Estimated by a model fitted to DFT

estimated r2SCAN+rVV10 predicts that P63/mmc Ti(10-11) on P63mc CdSe(10-10) (remark: this method failed a lab check: work of separation) has a work of separation of 2.13 J m-2.

estimated r2SCAN+rVV10 gives Os(0001) on Si-ended W5Si3(110) (W5Si3 structure) (remark: this method has passed no lab check, and failed one on pairs that react) a work of separation of 4.17 J m-2.